Surrogate-model predictions

surrogate HSE predicts that a vacancy–copper defect pair (Vac_S–Cu_Mo) in 2H-molybdenum disulfide in P63/mmc has an association energy (energy released on pairing) for (Cu_Mo–Vac_S) (q = -3) formed from Cu_Mo (q = -2) + Vac_S (q = -1) of 0.67 eV.

ML-estimated HSE gives a copper–cadmium defect pair (Cu_i–Cd_La) in A-lanthanum oxide an association energy (energy released on pairing) for neutral pair from neutral constituents of 4.67 eV.

ML-HSE predicts that B on Si's site next to S on Si's site in 4H-SiC in P63mc (remark: shallow levels aren't counted) has an acceptor level (0/-) above Ev of 2.74 eV.

surrogate r²SCAN gives platinum diffusing interstitially in bixbyite yttrium oxide (4+ charge state) a migration barrier of 2.02 eV.

ML-HSE gives a potassium–silver defect pair (K_i–Ag_Zn) in cubic zinc sulfide an association energy (energy released on pairing) for neutral pair from neutral constituents of 3.48 eV.

surrogate HSE gives a silicon–manganese defect pair (Si_i–Mn_i) in diamond cubic silicon in Fd-3m an association energy (energy released on pairing) for (Mn_i–Si_i) (q = +1) formed from Mn_i (q = +1) + Si_i (q = 0) of 2.3 eV.

ML-predicted HSE gives a hydrogen–lithium defect pair (H_i–Li_Ge) in diamond-cubic germanium an association energy (energy released on pairing) for (Li_Ge–H_i) (q = 0) formed from Li_Ge (q = -1) + H_i (q = +1) of 1.34 eV.

estimated HSE gives platinum diffusing interstitially in ordered zinc-blende InGaAs2 (neutral charge state) a migration barrier of 0.52 eV.

ML-estimated HSE predicts that an yttrium–boron defect pair (Y_B–B_N) in hexagonal boron nitride has an association energy (energy released on pairing) for n-type limit, EF = Ec of 0.83 eV.

ML-predicted HSE predicts that Li on Si's site next to interstitial Fe in beta-Si3N4 in P63/m (remark: shallow levels aren't counted) has a double acceptor level (-/2-) above Ev of 2.49 eV.

surrogate HSE gives Pt migration by the interstitial mechanism in Sc2O3 in Ia-3 (bixbyite, charge 0) a migration barrier of 1.51 eV.

ML-predicted HSE predicts that S on O's site next to Y on Hf's site in monoclinic HfO2 in P21/c has an association energy (energy released on pairing) for neutral pair from neutral constituents of 1.61 eV.

ML-estimated HSE predicts that a zirconium–zinc defect pair (Zr_W–Zn_W) in 2H-tungsten diselenide (remark: shallow levels aren't counted) has a triple acceptor level (2-/3-) above Ev of 1.23 eV.

surrogate HSE predicts that a rhenium–calcium defect pair (Re_Hf–Ca_Hf) in HZO in Pc (atomically ordered alloy) has an association energy (energy released on pairing) for Fermi level at the host's own trapped hole's level of -0.37 eV.

ML-r²SCAN gives Au migration by the interstitial mechanism in LiTaO3 in R3c (rhombohedral, charge +1) a migration barrier of 1.21 eV.

ML-estimated HSE predicts that an iron–arsenic defect pair (Fe_Al–As_N) in w-aluminum nitride (remark: shallow levels aren't counted) has a transition level (4+/3+) above Ev of 0.09 eV.

ML-predicted HSE gives a copper–carbon defect pair (Cu_Ga–C_Ga) in wurtzite gallium nitride an association energy (energy released on pairing) for neutral pair from neutral constituents of 3.6 eV.

estimated HSE gives Ga on Si's site next to Ge on Hf's site in HfSiO4 in I41/amd (remark: shallow levels aren't counted) a donor level (+/0) above Ev of 0.26 eV.

ML-HSE gives aluminum diffusing interstitially in zinc-blende ZnSe (neutral charge state) a migration barrier of 1 eV.

surrogate HSE gives a vacancy–hafnium defect pair (Vac_S–Hf_W) in 2H-tungsten disulfide in P63/mmc (remark: shallow levels aren't counted) a double acceptor level (-/2-) below Ec of 0.86 eV.

surrogate HSE gives a molybdenum–arsenic defect pair (Mo_Al–As_Al) in theta-alumina (remark: shallow levels aren't counted) an acceptor level (0/-) above Ev of 5.47 eV.

surrogate r²SCAN predicts that silver diffusing interstitially in diamond-cubic carbon (1+ charge state) has a migration barrier of 2.33 eV.

ML-r²SCAN gives vacancy-assisted diffusion of substitutional rhenium on cadmium sites in zinc-blende cadmium telluride (2- charge state) a migration barrier of 1.57 eV.

ML-estimated HSE predicts that Mn on Ga's site next to Zn on Ga's site in zinc-blende GaP in F-43m has an association energy (energy released on pairing) for (Mn_Ga–Zn_Ga) (q = -1) formed from Mn_Ga (q = 0) + Zn_Ga (q = -1) of 0.13 eV.